Neither calculated nor measured, every value below is a machine-learned model's estimate of what the named method would find. Some random noise has been added.

Next is the Cu(001)-on-W5Si3(101) (W5Si3 structure) interface carrying 7.7e14 atoms/cm² of O (remark: not checked against measurements), where surrogate r2SCAN puts the relaxed work of separation (impurity left on the energetically preferred surface) at 1.00 J/m2.
Evaluating the film-substrate work of separation (including relaxation, with the impurity remaining on the surface where it is more stable) for the TiN(001)/Fe2P-type Pd2Si(11-21) interface after the addition of Cl at a coverage of 1/3 ML (remark: this method has passed no lab check, and failed one on pairs that react) with surrogate r2SCAN+rVV10 gives 0.8 J/m².
As for the nearest-neighbour pair of substitutional S on the Si site and an interstitial Cu atom in SiGe (F-43m), the defect binding energy (pair and separate parts all uncharged, positive means bound) with surrogate HSE06 comes out at 1.0 eV.
Question: For substitutional P on the Te site paired with S at a site normally held by Te at nearest-neighbour distance in CdTe, what is the pair dissociation energy (energy needed to split the neutral pair into isolated neutral defects) in surrogate HSE06? Answer: -0.37 eV.
At the surrogate r2SCAN level, the relaxed separation work (lower of the values for leaving the impurity on the film or on the substrate) for Na(110) deposited over 2.1e14 F atoms per square centimetre on TaN-ended ε-TaN-type TaN(0001) (remark: not checked against measurements) is 1.45 J/m².
Entry for the nearest-neighbour configuration of F occupying one Ge site and vanadium at an interstitial site in SiGe, ordered as zinc blende (the real alloy is random): surrogate HSE06 binding energy (cost of moving the two defects far apart, all species neutral) = 2.4 eV.
